Ga8As7P (space group F-43m) by ML-r2SCAN+rVV10 → vibrational free energy (1000 K) -366 meV/atom
CeNF (space group P4/nmm) by ML-DFT-r2SCAN → vibrational free energy (1000 K) -278 meV/atom
BaCa11C24 (space group Pm) by ML-DFT-r2SCAN → vibrational free energy (1000 K) -189 meV/atom
Na2SnO2(BO3) (space group Cmcm) by ML-r2SCAN+U → vibrational free energy (1000 K) -211 meV/atom
Ga2HgTe4 (space group I-42m) by ML-r2SCAN+rVV10 → vibrational free energy (1000 K) -515 meV/atom
SnCa6O8 (space group Fm-3m) by ML-DFT-r2SCAN → vibrational free energy (1000 K) -228 meV/atom
CoSbSe3 (space group Pnma) by ML-DFT-r2SCAN → vibrational free energy (1000 K) -418 meV/atom
Be2SeS (space group I-42d) by ML-r2SCAN+rVV10 → vibrational free energy (1000 K) -200 meV/atom
HfAl2Sr2O7 (space group R3m) by ML-DFT-r2SCAN → vibrational free energy (1000 K) -219 meV/atom
NbYSe4 (space group C2/c) by ML-DFT-r2SCAN → vibrational free energy (1000 K) -439 meV/atom
CdLi2SiO4 (space group Pmn21) by ML-DFT-r2SCAN → vibrational free energy (1000 K) -169 meV/atom
Y2Se2S (space group C2/m) by ML-DFT-r2SCAN → vibrational free energy (1000 K) -412 meV/atom